| crystal | symmetry | method | remark | result |
|---|---|---|---|---|
| monoclinic Ta$_{4}$Mn$_{2}$BiN$_{2}$ | P2/m, monoclinic | ML-r²SCAN | - | G 54 GPa |
| film of ScGe on GaP (001) | - | ML-r²SCAN with HSE06 band edges | this method failed a lab check | E$_{c}$ − E$_{F}$ at the interface 0.90 eV |